- Hf5Ag2 (31-1) in No. 12: ML-r2SCAN adsorption energy of CH3 by r2SCAN -0.41 eV
- Fe4CoSiCN (001) in No. 140: ML-RPBE adsorption energy of H by RPBE -0.21 eV
- Pd6Sc3Al (110) in No. 14: ML-RPBE adsorption energy of S by RPBE -2.19 eV
- SrScSb in P4/nmm, (103) surface: ML-RPBE adsorption energy of H by RPBE -0.87 eV
- MgCuGa (10-12) in No. 189: an ML model of the study of adsorption in HSE06+D4 (starting from r2SCAN's structures) adsorption energy of H by HSE06+D4 -0.32 eV
- Rh2HfGa (100) in No. 4: ML-r2SCAN adsorption energy of O by r2SCAN -0.86 eV
- Ti6CBi (02-21) in No. 166: ML-RPBE adsorption energy of H by RPBE -1.05 eV
- ScCoGe5 in P4/mmm, (001) surface: ML-r2SCAN adsorption energy of Cl by r2SCAN -0.90 eV
- La36HfZn5Si16 in C2/m, (010) surface: ML-RPBE adsorption energy of O by RPBE -3.06 eV
- Ru5Sn3 (221) in No. 65: ML-RPBE adsorption energy of N by RPBE -0.43 eV
- Ta2CoNi6Rh2 in P-6m2, (11-21) surface: ML-r2SCAN adsorption energy of NH3 by r2SCAN -1.34 eV
- Rh3ZnBa in Pnma, (001) surface: an ML model of the study of adsorption in HSE06+D4 (starting from r2SCAN's structures) adsorption energy of S by HSE06+D4 -2.61 eV